Estimates, from a fitted model

# ML-estimated bandgap [eV]; ML-estimated elastic modulus E [GPa]; ML-estimated highest optical mode frequency [cm⁻¹]
H6 Mg1 Mn3 O10: 2.10 138 2086
La2B(AsO4)3: 5.62 114 1032
Co1 Gd1 Ge1 O5: 2.90 162 834
SrHf0.97Zr0.03O3: 6.01 233 800
Na0.96Ca0.04NbS3: 1.41 47.9 420
Ga1 Mn2 N3 O10: 3.72 45.2 1435
O6 Tl1 (R-3m): 2.17 28.0 1248
Ba0.73Sr0.27Si2: 1.24 75 466
Ba3MgAl2Si2H6: 1.34 77 1258
K2.82Rb0.18Cr2P3S12: 1.53 28.7 604
K1.9Li0.1Cd2S3O12: 5.47 52 1241
NaInS1.25Se0.75: 2.66 65 277
Rb0.94Mn0.06AsF6: 5.70 15.1 711
TeSe4Cl6: 2.30 15.3 361
Eu1 F3 Li1: 3.72 100 392
calcium metaplumbate: 2.32 144 591
Ga1 K9 Te6: 2.15 18.5 189
Co0.92Zn0.08I2: 3.37 22.3 230
In1 Os1 S1: 0.75 156 387
KIn5Hg4Se12: 1.47 34.1 247
Os0.9Te0.1O2: 0.74 247 758
Tl2In0.9Al0.1GaTe4: 0.93 33.7 255
Li2 Se5 Si2: 3.10 32.7 541
HfZr3S4.8O3.2 (R-3m): 2.49 116 556
As1 Ce1 O3: 2.42 119 696
Al1 In1 Te4 Zn1: 1.82 47.0 311
Ag1 Sb2 Sc1 Se6: 0.93 42.8 253
Ba1 Bi2 Ge1 S7 Ti1: 1.49 53 424
Er1 K1 Te3 Zn1 (Cmcm): 1.76 35.3 188
Ge1 Rb2 S6 Sc2: 2.53 48.4 448
In3 K2 Nb1 S6: 1.76 39.8 379
La0.3Sc0.7H3: 2.02 132 1698